Properties predicted by machine learning for materials that may not exist:

orthorhombic Cu$_2$SnTe$_3$(121)/X$_1$-La$_2$SiO$_5$(10$\bar{1}$) stack, coincidence cell 3 by ML-r2SCAN+rVV10 with HSE06 band edges (remark: this method failed a lab check) => barrier height Φ$_{Bp}$ 3.2 eV
CsCl-type HoHg(110)/rhombohedral ZnPtF$_6$(01$\bar{1}$2) stack by ML-r2SCAN+rVV10 with HSE06 band edges (remark: this method failed a lab check; 4f levels left out) => barrier height Φ$_{Bp}$ 3.2 eV
cubic ErSb(100)/tetragonal Ba$_2$CaWO$_6$(110) stack by ML-r2SCAN+rVV10 with HSE06 band edges (remark: this method failed a lab check; 4f levels left out) => barrier height Φ$_{Bp}$ 3.8 eV
Fm-3m Ir(110) on Pnma SnS(100) by ML-r2SCAN+rVV10 with HSE06 band edges (remark: this method failed a lab check) => barrier height Φ$_{Bp}$ 0.9 eV
Fm-3m ZrB12(110) on F-43m CdS(100) by ML-r2SCAN+rVV10 with HSE06 band edges (remark: this method failed a lab check) => barrier height Φ$_{Bp}$ 1.8 eV
rhombohedral Ti$_2$O$_3$(0001)/tetragonal Ba$_2$HfS$_4$(001) stack by ML-r2SCAN+rVV10 with HSE06 band edges (remark: this method failed a lab check) => barrier height Φ$_{Bp}$ 2.3 eV
pyrite CoS$_2$(100)/tetragonal ZrO$_2$(001) stack by ML-r2SCAN+rVV10 with HSE06 band edges (remark: this method failed a lab check) => barrier height Φ$_{Bp}$ 3.9 eV
tetragonal Pt$_3$Ge(112)/SiC(110) (F$\bar{4}$3m) stack, coincidence cell 2 by ML-r2SCAN+rVV10 with HSE06 band edges (remark: this method failed a lab check) => barrier height Φ$_{Bp}$ 1.4 eV
P-3m1 Co2AlSi2(0001) on Pnma CaSnO3(001) by ML-r2SCAN+rVV10 with HSE06 band edges (remark: this method failed a lab check) => barrier height Φ$_{Bp}$ 3.9 eV
monoclinic TaSb$_2$(001)/cubic CsPbCl$_3$(110) stack by ML-r2SCAN+rVV10 with HSE06 band edges (remark: this method failed a lab check) => barrier height Φ$_{Bp}$ 0.9 eV
cubic TaC(100)/rhombohedral KErTe$_2$(10$\bar{1}$1) stack by ML-r2SCAN+rVV10 with HSE06 band edges (remark: this method failed a lab check; 4f levels left out) => barrier height Φ$_{Bp}$ 1.0 eV
monoclinic Pd$_5$B$_2$(100)/orthorhombic Si$_2$N$_2$O(100) stack, coincidence cell 2 by ML-r2SCAN+rVV10 with HSE06 band edges (remark: this method failed a lab check) => barrier height Φ$_{Bp}$ 2.6 eV
orthorhombic CoGe$_2$(110)/cubic MgS(100) stack by ML-r2SCAN+rVV10 with HSE06 band edges (remark: this method failed a lab check) => barrier height Φ$_{Bp}$ 2.3 eV
anti-ThCr2Si2-type Gd$_2$BiO$_2$(101)/cubic Li$_3$Sb(111) stack by ML-r2SCAN+rVV10 with HSE06 band edges (remark: this method failed a lab check; 4f levels left out) => barrier height Φ$_{Bp}$ 0.1 eV
hexagonal Hf$_3$Al$_3$C$_5$(0001)/zinc-blende BeTe(110) stack by ML-r2SCAN+rVV10 with HSE06 band edges (remark: this method failed a lab check) => barrier height Φ$_{Bp}$ 1.1 eV
hexagonal Sr(0001)/cubic CaO(100) stack by ML-r2SCAN+rVV10 with HSE06 band edges (remark: this method failed a lab check) => barrier height Φ$_{Bp}$ 4.2 eV